Rough figures, taken from calculations and perturbed at random

## HfO2 (Pca21), P migration by the interstitial mechanism, polar orthorhombic, charge +5
approximate HSE06 results
energy barrier for diffusion (excluding formation) (along [0 0 1]): 1.17 eV

## wurtzite ZnO, -1 state of interstitial Br
approximate r2SCAN results
energy barrier for diffusion (excluding formation) (in all three dimensions): 0.83 eV

## SnO2 (P42/mnm), Ni migration by the interstitial mechanism, rutile, charge +2, unpaired electrons: 2
approximate HSE06 results
remark: By the program's test, r2SCAN's top is a crossing of two electronic states, and not a smooth saddle
migration enthalpy (along [0 0 1]): 0.56 eV